Surrogate-model predictions

When a nearest-neighbor Si_Ga–Oᵢ pair in hexagonal GaN is calculated with estimated HSE06 (remark: shallow levels aren't counted), the transition level above valence band (+1/-1) is 2.28 eV.

We ran surrogate HSE06 on a nearest-neighbor Ge_Si–Sn_Hf pair in zircon-type HfSiO₄ (remark: shallow levels aren't counted) and found that its transition level above valence band (+1/0) is 0.23 eV.

When a nearest-neighbor N_O–Zrᵢ pair in ordered Hf₀.₅Zr₀.₅O₂ (space group Pc) (chemically ordered alloy) is calculated with ML-estimated HSE06, the binding energy (positive if they attract) (N_O(-1) + Zr_i(+2) → N_O–Zr_i(+1)) is 0.94 eV.

When Be on In's site next to Mn on In's site in bixbyite In2O3 (space group Ia-3) is calculated with estimated HSE06, the binding energy (positive if they attract) (Fermi level at the host's own trapped hole's level) is -0.1 eV.

We ran ML-predicted HSE06 on a nearest-neighbor B_Hf–N_O pair in ferroelectric orthorhombic HfO₂ and found that its binding energy (positive if they attract) (B_Hf(-1) + N_O(+2) → B_Hf–N_O(+1)) is 2.38 eV.

We ran estimated HSE06 on a nearest-neighbor Fe_Ge–P_Ge pair in α-quartz GeO₂ and found that its binding energy (positive if they attract) (Fe_Ge(0) + P_Ge(+1) → Fe_Ge–P_Ge(+1)) is 0.34 eV.

We ran ML-r2SCAN on vacancy-assisted diffusion of substitutional Ca on C sites in 4H-SiC (space group P6₃mc) (net charge -4) and found that its migration barrier is 4.39 eV.

We ran ML-estimated HSE06 on Sn on Zn's site next to interstitial H in zinc-blende ZnS (space group F-43m) and found that its binding energy (positive if they attract) (Fermi level at the conduction band's bottom) is 0.6 eV.

We ran surrogate HSE06 on a nearest-neighbor Ga_Be–Hᵢ pair in wurtzite BeO (space group P6₃mc) and found that its binding energy (positive if they attract) (Ga_Be(+1) + H_i(-1) → Ga_Be–H_i(0)) is 1.91 eV.

We ran ML-HSE06 on Sn on Ge's site next to interstitial vanadium (V, which isn't a vacancy) in diamond-cubic Ge (space group Fd-3m) (remark: shallow levels aren't counted) and found that its transition level above valence band (+1/0) is 0.7 eV.

We ran ML-estimated HSE06 on vacancy-assisted diffusion of substitutional P on O sites in β-Ga₂O₃ (space group C2/m) (singly positive) and found that its migration barrier is 2.78 eV.

We ran ML-estimated r2SCAN on vacancy-assisted diffusion of substitutional Se on Co sites in hcp Co (space group P6₃/mmc) and found that its migration barrier is 0.85 eV.

We ran ML-estimated r2SCAN on migration of the Co interstitial in bixbyite Sc₂O₃ (space group Ia3̄) (triply positive) and found that its migration barrier is 2.09 eV.

When a nearest-neighbor Si_Ga–V_Zn pair in InGaZnO₄ (space group P2/m) (chemically ordered alloy) is calculated with ML-HSE06, the binding energy (positive if they attract) (between neutral defects) is 2.4 eV.

We ran ML-HSE06 on vanadium (V, which isn't a vacancy) on C's site next to interstitial Cr in C (space group Fd-3m) (remark: shallow levels aren't counted) and found that its transition level above valence band (+2/+1) is 1.1 eV.

When migration of the Cl interstitial in zircon-type ZrSiO₄ (space group I4₁/amd) (triply positive) is calculated with estimated r2SCAN, the migration barrier is 1.13 eV.

When a nearest-neighbor As_O–Fᵢ pair in low quartz (SiO₂) is calculated with ML-estimated HSE06, the binding energy (positive if they attract) (As_O(+3) + F_i(+1) → As_O–F_i(+4)) is 3.44 eV.

We ran estimated HSE06 on a nearest-neighbor Ba_Zr–Ca_Zr pair in m-ZrO₂ and found that its binding energy (positive if they attract) (Fermi level at the conduction band's bottom) is -0.45 eV.

When Ba on In's site next to Cd on In's site in zinc-blende InP (space group F-43m) is calculated with estimated HSE06 (remark: shallow levels aren't counted), the transition level above valence band (-1/-2) is 0.7 eV.

We ran ML-estimated HSE06 on a defect pair of a substitutional Ti impurity at the Sn site and the vanadium interstitial in rutile SnO₂ and found that its binding energy (positive if they attract) (between neutral defects) is 0.44 eV.

When vacancy-assisted diffusion of substitutional Ni on Al sites in fcc Al (space group Fm3̄m) is calculated with ML-r2SCAN, the migration barrier is 1.06 eV.

We ran ML-estimated HSE06 on a nearest-neighbor C_N–Te_N pair in beta-Si₃N₄ and found that its binding energy (positive if they attract) (between neutral defects) is 3.72 eV.

We ran estimated r2SCAN on vacancy-assisted diffusion of substitutional Cr on Si sites in diamond-cubic Si (space group Fd3̄m) (doubly negative) and found that its migration barrier is 1.64 eV.

We ran estimated HSE06 on a nearest-neighbor Sn_Y–V_Y pair in C-type Y₂O₃ and found that its binding energy (positive if they attract) (Sn_Y(+1) + v_Y(0) → Sn_Y–v_Y(+1)) is 0.75 eV.